Estimates, from a fitted model

Columns: ML-estimated band gap energy [electronvolts]; ML-estimated Vickers hardness [GPa]
Ag2Hg3(GeSe4)2 | 1.23 1.30
GdHo2FeO6 | 2.53 8.6
BaSbO2Br | 3.49 1.84
AgSe0.6S0.4 | 0.91 0.58
Ag2SiSe3 | 1.86 1.54
Cs4NdPt2OF13 | 2.91 2.30
Li3B5SeO8 [P21/c] | 5.42 4.80
SnAlNO4 [Pnma] | 3.41 6.4
Al0.42In0.58P | 2.29 5.8
LiCu4(BO3)3 | 2.54 7.3
GeSbTe3 | 0.43 1.11
InSiSe3 | 1.78 2.03
Na3V2AsSe11 [Cc] | 1.28 1.16
CsSn0.92Pt0.08Cl3 | 2.29 0.68
InAs0.91P0.09 | 0.45 3.83
Ba4Te7 | 1.33 1.46
CrSi3H6SeO13 | 3.70 4.65
Bi6ClCu3S10 | 0.77 1.33
AlS0.75SeC3Cl5NO0.25 | 3.39 1.26
AgCuHgSn0.9Ge0.1S4 | 1.04 1.73
P2Pb3Se8 | 1.63 1.08
CaVAgS4 | 1.38 1.96
Sr2DySbO6 | 4.04 7.3
Rb2YCu3Te4 | 1.28 1.81